Q: What does ML-r2SCAN give for cubic TaIn2Tc9Bi12O41 in I-43d?
A: The electronic part of the relative permittivity at the r²SCAN level is 8.2.

Task: estimate the ML-HSE06 result for triclinic MgCd2Te3 in P-1.
Answer: high-frequency dielectric constant ε∞ 6.17

Task: estimate the ML-r2SCAN result for rhombohedral BaMg2(AsO4)2 in R-3.
Answer: high-frequency dielectric constant ε∞ 2.99

Q: What does ML-r2SCAN give for hexagonal Y(CO3)F in P-62m?
A: The high-frequency dielectric constant ε∞ is 3.01.

Task: estimate the ML-r²SCAN and r²SCAN+rVV10 result for monoclinic Cs2GeTe4 in C2/m.
Answer: high-frequency dielectric constant ε∞ 6.20

Q: What does ML-r²SCAN and r²SCAN+rVV10 give for Bi16Se21S3 in P-1?
A: The high-frequency dielectric constant ε∞ is 14.7.

Task: estimate the ML-r2SCAN result for monoclinic CsNaHfO3 in P2_1/m.
Answer: electronic part of the relative permittivity at the r²SCAN level 3.18

Task: estimate the ML-r2SCAN result for orthorhombic Mg2(CH2O2N)(BO3) in Ama2.
Answer: high-frequency dielectric constant ε∞ 2.19

Q: What does ML-r2SCAN give for orthorhombic BaCe2ZnN4 in Cmcm?
A: The high-frequency dielectric constant ε∞ is 8.8.

Q: What does ML-HSE06 give for orthorhombic ZnSiN2 in Pmc2_1?
A: The high-frequency dielectric constant ε∞ is 4.60.

Q: What does ML-r2SCAN give for hexagonal InGaO3 in P6_3/mmc?
A: The high-frequency dielectric constant ε∞ is 4.07.

Q: What does ML-r2SCAN give for orthorhombic SrY2Ta2O9 in Cmc2_1?
A: The electronic part of the relative permittivity at the r²SCAN level is 4.37.

Task: estimate the ML-HSE06 result for monoclinic Ba2MnAlZnN9 in P2_1.
Answer: high-frequency dielectric constant ε∞ 5.19

Task: estimate the ML-HSE06 result for monoclinic Ba2NaF7 in C2/c.
Answer: high-frequency dielectric constant ε∞ 2.63

Q: What does ML-HSE06 give for orthorhombic Y2TiO5 in Cmcm?
A: The high-frequency dielectric constant ε∞ is 3.75.

Q: What does ML-r²SCAN and r²SCAN+rVV10 give for monoclinic KSe3 in C2?
A: The high-frequency dielectric constant ε∞ is 7.32.

Task: estimate the ML-HSEsol result for tetragonal K6Ga2Hg3Ge3Se15 in I-42m.
Answer: high-frequency dielectric constant ε∞ 5.49

Q: What does ML-HSE06 give for BeTaBO5 in P4/nmm?
A: The high-frequency dielectric constant ε∞ is 3.75.

Q: What does ML-HSE06 give for suredaite (PbSnS3)?
A: The high-frequency dielectric constant ε∞ is 8.2.

Q: What does ML-r2SCAN give for triclinic Ca8CrNi2N11 in P-1?
A: The high-frequency dielectric constant ε∞ is 8.8.

Q: What does ML-HSE06 give for orthorhombic SrPr2Ti3O10 in Cmcm?
A: The high-frequency dielectric constant ε∞ is 4.68.

Q: What does ML-HSE06 give for Rb2TiO3 in P21/c?
A: The high-frequency dielectric constant ε∞ is 2.79.

Task: estimate the ML-HSE06 result for tetragonal Sr2Cu3Hg3H4O10 in P4_2/m.
Answer: high-frequency dielectric constant ε∞ 4.14

Task: estimate the ML-r²SCAN+U and HSE06 result for layered perovskite K2ZnF4.
Answer: high-frequency dielectric constant ε∞ 2.01